Surrogate-model predictions

Crystal, Symmetry, System, Functional, Result
monoclinic HfO₂, -, defect pair of an O antisite on the Hf site and a Sn substitutional on Hf (OHf–SnHf), ML-estimated HSE06, binding energy (positive if they attract) (O_Hf(+2) + Sn_Hf(0) → O_Hf–Sn_Hf(+2)) 0.38 eV
diamond cubic Si, Fd-3m, Te on Si's site next to interstitial Fe, estimated HSE06, binding energy (positive if they attract) (Te_Si(+2) + Fe_i(0) → Te_Si–Fe_i(+2)) 0.13 eV
α-Al2O3, R-3c, Mg on Al's site next to Nb on Al's site, surrogate HSE06, binding energy (positive if they attract) (between neutral defects) 4.94 eV
4H-SiC, -, defect pair of a F substitutional on C and a Sb substitutional on Si (FC–SbSi), ML-estimated HSE06, binding energy (positive if they attract) (between neutral defects) 2.47 eV
wurtzite ZnO, -, defect pair of Li at an interstitial site and vanadium at an interstitial site, surrogate HSE06, binding energy (positive if they attract) (Li_i(+1) + vanadium_i(+3) → Li_i–vanadium_i(+4)) -1.19 eV
alpha-quartz SiO₂, -, defect pair of a Li substitutional on Si and a Se substitutional on O (LiSi–SeO), surrogate HSE06, binding energy (positive if they attract) (Li_Si(-3) + Se_O(0) → Li_Si–Se_O(-3)) 1.02 eV
ordered Hf₀.₅Zr₀.₅O₂, No. 7, "defect pair of a Ti substitutional on Zr and a W substitutional on Hf (TiZr–WHf), ordered alloy", estimated HSE06, binding energy (positive if they attract) (Fermi level at the conduction band's bottom) -0.79 eV
monoclinic ZrO₂, No. 14, defect pair of a K substitutional on Zr and C at an interstitial site (K_Zr–Cᵢ), ML-estimated HSE06, binding energy (positive if they attract) (between neutral defects) 6.17 eV
wurtzite GaN, -, defect pair of a S substitutional on N and F at an interstitial site (S_N–Fᵢ), ML-estimated HSE06, binding energy (positive if they attract) (between neutral defects) 3.19 eV
sinoite (Si₂N₂O), -, defect pair of a B substitutional on Si and Mn at an interstitial site (B_Si–Mnᵢ), ML-HSE06, binding energy (positive if they attract) (B_Si(-1) + Mn_i(0) → B_Si–Mn_i(-1)) 0.48 eV
bixbyite In₂O₃, -, defect pair of a Se substitutional on O and a Sn substitutional on In (SeO–SnIn), estimated HSE06, binding energy (positive if they attract) (Fermi level at mid-gap) -0.03 eV
InGaZnO₄, No. 10, "defect pair of a Si substitutional on Zn and interstitial O (Si_Zn–Oᵢ), ordered alloy", ML-HSE06, binding energy (positive if they attract) (between neutral defects) 2.46 eV